NaAl12 in I4/mmm; ML-r²SCAN; shear modulus of elasticity 28.8 GPa
ZnAl2Se3S(01-1) surface in P1, from the bulk band edges; ML-r2SCAN+rVV10; ionization energy 6.88 eV
rhombohedral MoS2 (0001) on top of TbTi8O7 (010) [Cmmm]; ML-r2SCAN+rVV10 (remark: this method failed a lab check); W_sep 1.29 J/m²
Sm4CdZnPd2O12 in P-1; ML-r²SCAN; electronic part of the relative permittivity at the r²SCAN level 6.29
Mg2Sn2As3P in C2, Sn on the As site (Sn(As)), Δμ at the growth limit of lowest defect ΔHf; ML-r2SCAN with HSE06 band edges (remark: further charges may be stable); defect formation energy at mid-gap 1.52 eV
amorphous Mo69Al26Hf5 oxide; ML-r²SCAN (remark: a learned potential made the glass); εs 9.7
Bi2GeSe5 in P2_1/c; ML-r2SCAN, without spin-orbit coupling, averaged at 300 K, over all directions; mean hole effective mass mh* 1.27 m₀
Lu2Si2O7 in Pm; ML-PBE0 (remark: without LO-TO splitting); maximum zone-center phonon frequency (no LO-TO splitting) 1087 cm-1